Estimated by a model fitted to DFT

According to ML-HSE, diffusion of interstitial Si in CdTe (cadmium telluride) (q=0) has a migration barrier of 0.6 eV.